| Compound | Symmetry | Case | Functional | Remark | Result |
|---|---|---|---|---|---|
| amorphous W–Hf–Ta (52 at.% W, 36 at.% Hf and 12 at.% Ta) | - | - | ML-r2SCAN | a learned potential made the glass | average coordination number Z 12.7 |
| Rb<sub>2</sub>HgSe | Fm-3m | - | ML-r2SCAN | - | band gap E<sub>g</sub> neglecting spin-orbit coupling (r2SCAN) 2.20 eV |
| YbCdSn | P-62m | - | ML-r2SCAN | - | reflectivity (550 nm) 60.1 % |
| RbYSnBr<sub>6</sub> | P312 | - | ML-r2SCAN+rVV10 | - | ρ<sub>calc</sub> 3.70 g cm⁻³ |
| Cr<sub>2</sub>W<sub>3</sub>N<sub>3</sub>F<sub>16</sub> | P2<sub>1</sub>2<sub>1</sub>2<sub>1</sub> | - | ML-r2SCAN+U | - | vibrational free energy at 600 K -69 meV atom⁻¹ |
| HfZr<sub>2</sub>Al<sub>2</sub> | P4/mbm | - | ML-r2SCAN | - | imaginary part of the interband dielectric function at 0.5 eV 47 |
| V<sub>4</sub>MnTi<sub>3</sub> | P-4m2 | - | ML-r2SCAN | - | ρ<sub>calc</sub> 5.72 g cm⁻³ |
| FrRb<sub>2</sub>Al<sub>2</sub>PdF<sub>11</sub> | Cc | - | ML-r2SCAN + spin-orbit coupling | - | valence-band spin splitting 0.73 meV |
| Sr<sub>12</sub>Ir<sub>5</sub>Pd<sub>3</sub>Pt<sub>3</sub> | Imm2 | - | ML-r2SCAN | - | small-sphere absorption in water over the 700–1350 nm range 6.22 μm²/μm³ |
| Ho<sub>4</sub>P<sub>3</sub>Se | I4/mmm | - | ML-r2SCAN+rVV10 | - | interband ε<sub>2</sub> averaged over 800–2500 nm 1.9 |
| Se<sub>2</sub>BiSb | P4mm | - | ML-r2SCAN | - | SOC-corrected cohesive energy 2.46 eV/atom |
| BaGeN<sub>2</sub> | I-42d | - | ML-r2SCAN | - | single-crystal elastic constant C44 60.4 GPa |
| Ag2BaSnSe4(001) (I222)/Mg2V2O7(001) (P-1) heterojunction | - | - | ML-r2SCAN+rVV10 with HSE06 band edges | - | band offset CBM(Ag<sub>2</sub>BaSnSe<sub>4</sub>) − CBM(Mg<sub>2</sub>V<sub>2</sub>O<sub>7</sub>) 0.12 eV |
| Mg<sub>4</sub>Co<sub>3</sub>NiIr<sub>4</sub> | C2/m | - | ML-r2SCAN | - | product of bulk resistivity and mean free path (ρ<sub>0λ</sub>) along the optimal axis 11.7 ×10⁻¹⁶ Ω m² |
| Ba2Sr3GaRu2S4O6 | P63 | at 300 K | ML-r2SCAN | - | lattice contribution to the thermal diffusivity 0.99 mm²/s |
| BaCr<sub>5</sub>S<sub>8</sub> | C2/m | - | ML-r2SCAN | - | figure of merit ρ<sub>0λ</sub> 82 ×10⁻¹⁶ Ω m² |